Output of a DFT surrogate (not calculations).

HfLu₂N₃ (space group P-3m1); ML-r2SCAN; reflectance (550 nm) 14.3 %
Ti₄ZnNi₃La₂ (space group P-4m2); ML-r2SCAN; states at Fermi level with spin-orbit coupling 0.86 per eV per atom
CaLa2Bi9 (space group P4/mmm); ML-r²SCAN+rVV10; reflectance (633 nm) 70.9 %
LiLaTeS (space group P2₁/c); ML-r²SCAN+rVV10; volume 25.5 Å³/atom
AuNa₂Sb (space group Cmcm), Mn_Sb defect, Δμ at the growth limit of lowest defect ΔHf; ML-r²SCAN+rVV10 with HSE06 band edges (remark: further charges may be stable); formation energy with Fermi level at valence band top (charge +2) 1.56 eV
Ir3Ni9Ga4 (space group P4/mmm); ML-r2SCAN; volume 11.9 Å³/atom
Ta₂V₂GePdO₁₄ (space group P2₁), at a temperature of 300 K; ML-r²SCAN+U; lattice thermal conductivity in 100 nm grains 2.18 W/(m K)
Li₆ErB₃O₉ (space group Pbam); ML-DD-r²SCANH with spin-orbit coupling (remark: 4f levels left out); excess of the least direct gap over the band gap by DD-r2SCANH 0.054 eV